Estimates for ideal, clean interfaces

P63/mmc Be(0001) on P4mm BaTiO3(100) | ML-r2SCAN+rVV10 (remark: this method failed a lab check: work of separation) | work of separation: 1.4 J/m²